Estimated by a model fitted to DFT

Task: estimate the surrogate r2SCAN+rVV10 result for the trigonal Zr5Te6 (10-10)/hexagonal CaIn2P2 (0001) interface (remark: this method failed a lab check: work of separation).
Answer: work per unit area to separate the interface into two free surfaces 1.35 J/m^2

Task: estimate the surrogate r2SCAN+rVV10 result for the hexagonal YB2 (10-11)/rhombohedral PdCoO2 (01-12) interface.
Answer: work per unit area to separate the interface into two free surfaces 2.95 J/m^2

Q: What does surrogate r2SCAN+rVV10 give for R-3m Sb(0001) on F-43m AlP(111)B (remark: this method failed a lab check: work of separation)?
A: The work per unit area to separate the interface into two free surfaces is 0.34 J/m^2.

Q: What does surrogate r2SCAN+rVV10 give for Pb(111) on TiO2(101) (rutile structure) (remark: this method failed a lab check: a work of adhesion's change between two substrates)?
A: The reversible work per unit area to separate the interface into two free surfaces is 0.47 J/m^2.